Surrogate-model predictions

monoclinic HfO2, extra Fe atom between lattice sites with C substituting for Hf as its nearest neighbour by ML-estimated HSE06 (remark: shallow levels aren't counted) => transition level above valence band (+2/+1) 2.68 eV
low quartz (SiO2), substitutional N on the O site in the first coordination shell of an extra O atom between lattice sites by ML-estimated HSE06 (remark: shallow levels aren't counted) => transition level above valence band (+2/+1) 0.43 eV